formula & symmetry & functional & shear modulus [GPa] \\
\hline
Ti8O15 & #2 & ML-DFT-r2SCAN & 92 \\